Neural-network predictions (not first-principles results).

With ML-r2SCAN+U, we obtain for KMnGeBr5 (C2/c) a distance to the next conduction band of its spin of 0.11 eV. Calculations on CeCs2NaO5 (Immm) with ML-r2SCAN meta-GGA yield a distance to the next conduction band of its spin of 0.08 eV. Calculations on O4RuZn (P2/c) with ML-r2SCAN+U yield a distance to the next conduction band of its spin of 0.06 eV. With ML-r2SCAN meta-GGA, we obtain for Na3La3PuO8 (P-1) a distance to the next conduction band of its spin of 0.07 eV.